Approximate values from a learned model for possibly hypothetical materials:

* B2O3(01−11) (trigonal boria structure)/Re(0001) interface: ML-r²SCAN+rVV10 (remark: this method failed a lab check) interface separation energy 0.6 J/m^2
* BP(110) (zinc blende structure)/Ru(0001) interface: ML-r²SCAN+rVV10 (remark: this method failed a lab check) interface separation energy 3.5 J/m^2
* TiAl(101) on Zr-ended Zr2SnC(0001) (211 MAX structure): ML-r²SCAN+rVV10 (remark: this method failed a lab check) interface separation energy 3.7 J/m^2
* Ag(001) on SrF2(110) (fluorite structure): ML-r²SCAN+rVV10 (remark: this method failed a lab check) interface separation energy 0.4 J/m^2
* W5Si3(101) (W5Si3 structure)/Pb(001) interface: ML-r²SCAN+rVV10 (remark: this method failed a lab check) interface separation energy 1.8 J/m^2
* ZrC(001) (rock salt structure)/Cu3Au(111) interface: ML-r²SCAN+rVV10 (remark: this method failed a lab check) interface separation energy 2.3 J/m^2
* Au(001) on Ni2B(112) (CuAl2 structure): ML-r²SCAN+rVV10 (remark: this method failed a lab check) interface separation energy 3.0 J/m^2
* LaInO3(001) (orthorhombic perovskite structure)/Pd(111) interface: ML-r²SCAN+rVV10 (remark: this method failed a lab check) interface separation energy 1.7 J/m^2
* RuO2(100) (rutile structure)/TiN(001) interface: ML-r²SCAN+rVV10 (remark: this method failed a lab check) interface separation energy 2.7 J/m^2
* Pd(111) on HfSiO4(100) (zircon structure): ML-r²SCAN+rVV10 (remark: this method failed a lab check) interface separation energy 1.0 J/m^2
* Ga(010) on WSi2(110) (molybdenum disilicide structure): ML-r²SCAN+rVV10 (remark: this method failed a lab check) interface separation energy 2.4 J/m^2
* Ti-terminated Ti2AlN(0001) (211 MAX structure)/Bi(0001) interface: ML-r²SCAN+rVV10 (remark: this method failed a lab check) interface separation energy 1.9 J/m^2
* CuAu(101) on LaPO4(001) (monazite structure): ML-r²SCAN+rVV10 (remark: this method failed a lab check) interface separation energy 0.7 J/m^2
* LaScO3(001) (orthorhombic perovskite structure)/Tl(0001) interface: ML-r²SCAN+rVV10 (remark: this method failed a lab check) interface separation energy 0.6 J/m^2
* NiAl(110) on Si-ended V3Si(111) (A15 structure): ML-r²SCAN+rVV10 (remark: this method failed a lab check) interface separation energy 3.3 J/m^2
* Rh(001) on TaN-ended Ta2N(−12−11) (ε-Fe2N structure): ML-r²SCAN+rVV10 (remark: this method failed a lab check) interface separation energy 5.3 J/m^2
* CuZn(110) on B-ended HfB2(0001) (aluminium diboride structure): ML-r²SCAN+rVV10 (remark: this method failed a lab check) interface separation energy 3.7 J/m^2
* Pd(111) on RhSi(001) (FeSi structure): ML-r²SCAN+rVV10 (remark: this method failed a lab check) interface separation energy 3.8 J/m^2
* TaSi2(10−11) (C40 structure)/Ca(111) interface: ML-r²SCAN+rVV10 (remark: this method failed a lab check) interface separation energy 2.2 J/m^2
* NaCl(110) (rock salt structure)/CuZn(110) interface: ML-r²SCAN+rVV10 (remark: this method failed a lab check) interface separation energy 0.4 J/m^2
* Pb(001) on BaO-ended BaZrO3(001) (cubic perovskite structure): ML-r²SCAN+rVV10 (remark: this method failed a lab check) interface separation energy 0.4 J/m^2
* PdSi(111) (MnP structure)/Pb(001) interface: ML-r²SCAN+rVV10 (remark: this method failed a lab check) interface separation energy 1.4 J/m^2
* VB(111) (CrB structure)/CuZn(110) interface: ML-r²SCAN+rVV10 (remark: this method failed a lab check) interface separation energy 3.4 J/m^2
* Ba(110) on VSi-ended V3Si(001) (A15 structure): ML-r²SCAN+rVV10 (remark: this method failed a lab check) interface separation energy 1.9 J/m^2
* Ta2O5(110) (B-type pentoxide structure)/Nb(110) interface: ML-r²SCAN+rVV10 (remark: this method failed a lab check) interface separation energy 2.0 J/m^2
* Al2O3(11−20) (corundum structure)/Sb(0001) interface: ML-r²SCAN+rVV10 (remark: this method failed a lab check) interface separation energy 0.4 J/m^2
* La2SiO5(100) (X1 oxyorthosilicate structure)/Al(111) interface: ML-r²SCAN+rVV10 (remark: this method failed a lab check) interface separation energy 1.0 J/m^2
* BN(110) (zinc blende structure)/Sn(100) interface: ML-r²SCAN+rVV10 (remark: this method failed a lab check) interface separation energy 0.5 J/m^2
* Ca-terminated CaZrO3(010) (orthorhombic perovskite structure)/Au(111) interface: ML-r²SCAN+rVV10 (remark: this method failed a lab check) interface separation energy 0.9 J/m^2
* Ca-terminated CaSnO3(010) (orthorhombic perovskite structure)/Ir(111) interface: ML-r²SCAN+rVV10 (remark: this method failed a lab check) interface separation energy 1.1 J/m^2
* Na(110) on HfC(001) (rock salt structure): ML-r²SCAN+rVV10 (remark: this method failed a lab check) interface separation energy 0.9 J/m^2
* Ru(0001) on VC(001) (rock salt structure): ML-r²SCAN+rVV10 (remark: this method failed a lab check) interface separation energy 3.7 J/m^2